Provenance: each value below was estimated by a machine-learned model emulating the named method, and none was calculated or measured. Some random noise has been added.

ML-predicted HSE06 | an extra Co atom on the monolayer and the Ta adatom side by side in monolayer MoS2 | binding energy (cost of moving the two defects far apart, all species neutral) | about 0.40 eV
If you need the trap binding energy (last interstitial only, all species neutral, positive if trapped) for the complex formed when a single Mo interstitial joins the Te3V complex in silicon, ML-predicted HSE06 gives 1.13 eV.
The relaxed work of separation (impurity left on the energetically preferred surface) that ML-predicted r2SCAN+rVV10 assigns to Pd(001) deposited over 4.0 atoms/nm² of B on rhombohedral oxyfluoride-type YOF(0001) (remark: this method failed a lab check: a work of adhesion's change between two substrates) is about 0.6 J/m2.
Based on ML-predicted HSE06, the association energy (energy released on pairing, with all species neutral) for a complex of a single Zn interstitial and Sb occupying one O site at nearest-neighbour separation in fluorite CeO2 is estimated at about 1.7 eV.
Going by ML-predicted HSE06, the binding energy for one Mo atom in place of a host In atom and P occupying one As site side by side in In0.5Ga0.5As, with In and Ga in alternate (001) planes (the real alloy is mostly random) (remark: all defects neutral) should be about 0.3 eV.
At the ML-predicted HSE06 level, the pair stabilization energy (energy saved by combining two neutral defects into a neutral complex) for an extra Li atom between lattice sites and an interstitial Ti atom in adjacent positions in the Si (Fd-3m) lattice is 0.9 eV.
Result for the Au(111)/Ti-ended aluminium diboride-type TiB2(0001) boundary decorated with S at a dose of 1.3e15 cm^-2 (remark: this method has passed no lab check, and failed one on pairs that react), ML-predicted r2SCAN+rVV10 level, impurity-modified work of separation: 1.1 J/m².
When a single Al atom replacing Ge at the boundary between Ge(110) and a film of LaCu2 (remark: an idealized interface) is treated with ML-predicted r2SCAN, the interfacial dopant segregation energy is -0.2 eV.
For reference, the ML-predicted r2SCAN relaxed separation work (lower of the values for leaving the impurity on the film or on the substrate) for Mo(110) deposited over an amount of Mn equivalent to 1/3 ML on SrO-ended cubic perovskite-type SrTiO3(001) (remark: not checked against measurements) is about 1.7 J/m2.
What does ML-predicted r2SCAN give for the segregation energy (minimum dopant energy over interface sites minus its energy within the semiconductor) of an interstitial O atom located at the Ge(111)/Mo3Si (A15) boundary (remark: an idealized interface)? -0.3 eV.
The short answer is that the ML-predicted HSE06 neutral-pair binding energy (positive when the pair is more stable than its separate neutral parts) for substitutional O immediately neighbouring Br at a site normally held by Si in silicon is about 2.88 eV.
